Machine-learning estimates, not calculations

Q: What does surrogate r2SCAN+rVV10 give for a hexagonal Zr(0001)/tetragonal WB(001) junction?
A: The W$_{sep}$ is 4.93 J m-2.

Q: What does surrogate r2SCAN+rVV10 give for a cubic TmAu(100)/marcasite-type NiSb$_{2}$(101) junction?
A: The W$_{sep}$ is 2.42 J m-2.

Task: estimate the surrogate r2SCAN+rVV10 result for an α-Pt$_{2}$Si(100)/hexagonal Nb$_{3}$Se$_{4}$(10$\bar{1}$0) junction.
Answer: W$_{sep}$ 1.61 J m-2

Q: What does surrogate r2SCAN+rVV10 give for a rhombohedral Ni$_{3}$S$_{2}$(10$\bar{1}$1)/hexagonal Ta$_{2}$GaC(0001) junction?
A: The W$_{sep}$ is 3.68 J m-2.

Task: estimate the surrogate r2SCAN+rVV10 result for an orthorhombic Y$_{4}$C$_{5}$(010)/hexagonal CdS(11$\bar{2}$0) junction (remark: this method failed a lab check: work of separation).
Answer: W$_{sep}$ 1.8 J m-2

Task: estimate the surrogate r2SCAN+rVV10 result for an α-Ga(001)/CsCl-type TlCl(100) junction (remark: this method failed a lab check: work of separation).
Answer: W$_{sep}$ 0.33 J m-2

Q: What does surrogate r2SCAN+rVV10 give for Pna21 BiInO3(010) on Pnma SrHfO3(001)?
A: The W$_{sep}$ is 2.61 J m-2.

Task: estimate the surrogate r2SCAN+rVV10 result for a tetragonal CuInSe$_{2}$(110)/rhombohedral KDyS$_{2}$(10$\bar{1}$4) junction.
Answer: W$_{sep}$ 0.53 J m-2

Q: What does surrogate r2SCAN+rVV10 give for the Rh(111)/HfC(001) interface (remark: this method has passed no lab check, and failed one on pairs that react)?
A: The W$_{sep}$ is 3.8 J m-2.

Task: estimate the surrogate r2SCAN+rVV10 result for Fd-3m MgAl2O4(100) on P-3m1 MgBe2N2(10-11).
Answer: W$_{sep}$ 1.52 J m-2

Q: What does surrogate r2SCAN+rVV10 give for a rhombohedral Sr$_{2}$NBr(10$\bar{1}$4)/cubic CsAu(110) junction?
A: The W$_{sep}$ is 0.47 J m-2.

Q: What does surrogate r2SCAN+rVV10 give for an orthorhombic Cu$_{3}$Sn(100)/TiSi$_{2}$(010) (Fddd) junction?
A: The W$_{sep}$ is 2.66 J m-2.

Task: estimate the surrogate r2SCAN+rVV10 result for a hexagonal WC(11$\bar{2}$0)/orthorhombic PdSi(011) junction.
Answer: W$_{sep}$ 3.04 J m-2

Q: What does surrogate r2SCAN+rVV10 give for P6/mmm YB2(10-11) on P21/c MoO2(010)?
A: The W$_{sep}$ is 2.35 J m-2.

Task: estimate the surrogate r2SCAN+rVV10 result for P63/mmc Mg(10-11) on R-3m RbTmS2(10-14) (remark: this method failed a lab check: work of separation).
Answer: W$_{sep}$ 0.81 J m-2

Task: estimate the surrogate r2SCAN+rVV10 result for a cubic LaRh$_{2}$(111)/hexagonal Ni$_{3}$N(0001) junction.
Answer: W$_{sep}$ 3.39 J m-2

Q: What does surrogate r2SCAN+rVV10 give for Pm-3m Cu3Au(100) on I-43d Bi4Ge3O12(100) (remark: this method failed a lab check: work of separation)?
A: The W$_{sep}$ is 1.36 J m-2.

Task: estimate the surrogate r2SCAN+rVV10 result for a C15 ScNi$_{2}$(110)/hexagonal SrAg$_{5}$(0001) junction.
Answer: W$_{sep}$ 2.6 J m-2

Q: What does surrogate r2SCAN+rVV10 give for a perovskite CaSnO$_{3}$(001)/cubic TbNiSb(110) junction?
A: The W$_{sep}$ is 2.04 J m-2.

Task: estimate the surrogate r2SCAN+rVV10 result for an orthorhombic Ag$_{3}$Sn(001)/orthorhombic Hf$_{3}$AlN(001) junction.
Answer: W$_{sep}$ 2.32 J m-2

Q: What does surrogate r2SCAN+rVV10 give for a hexagonal NiSb(10$\bar{1}$1)/chalcopyrite MgGeAs$_{2}$(001) junction (remark: this method failed a lab check: work of separation)?
A: The W$_{sep}$ is 1.94 J m-2.

Task: estimate the surrogate r2SCAN+rVV10 result for P-3m1 La2O2S(0001) on P212121 GeF2(101).
Answer: W$_{sep}$ 0.62 J m-2

Q: What does surrogate r2SCAN+rVV10 give for a bcc Na(100)/orthorhombic ScGe(010) junction?
A: The W$_{sep}$ is 0.65 J m-2.

Task: estimate the surrogate r2SCAN+rVV10 result for a hexagonal Hf$_{5}$Ge$_{3}$(0001)/trigonal SrMg$_{2}$Sb$_{2}$(0001) junction (remark: this method failed a lab check: work of separation).
Answer: W$_{sep}$ 2.26 J m-2

Q: What does surrogate r2SCAN+rVV10 give for a δ-Ni$_{2}$Si(001)/bcc Ta(110) junction?
A: The W$_{sep}$ is 4.61 J m-2.

Task: estimate the surrogate r2SCAN+rVV10 result for a cubic K$_{2}$O(111)/rhombohedral RbTmS$_{2}$(10$\bar{1}$1) junction.
Answer: W$_{sep}$ 0.43 J m-2

Task: estimate the surrogate r2SCAN+rVV10 result for a cubic C(111)/cubic KBr(110) junction.
Answer: W$_{sep}$ 0.32 J m-2

Q: What does surrogate r2SCAN+rVV10 give for a fcc Ag(111)/orthorhombic Mo$_{2}$C(010) junction?
A: The W$_{sep}$ is 2.76 J m-2.

Q: What does surrogate r2SCAN+rVV10 give for a cubic Pd$_{3}$Sn(111)/monoclinic Pd$_{5}$B$_{2}$(100) junction?
A: The W$_{sep}$ is 2.93 J m-2.

Q: What does surrogate r2SCAN+rVV10 give for a MAX-phase V$_{2}$GaC(0001)/hexagonal Hf(0001) junction?
A: The W$_{sep}$ is 4.82 J m-2.

Q: What does surrogate r2SCAN+rVV10 give for the Ca(001)/rutile-type SiO$_{2}$(110) interface (remark: this method failed a lab check: a work of adhesion's change between two substrates)?
A: The W$_{sep}$ is 1.37 J m-2.

Q: What does surrogate r2SCAN+rVV10 give for a cubic PbS(110)/tetragonal AgGaS$_{2}$(101) junction?
A: The W$_{sep}$ is 0.74 J m-2.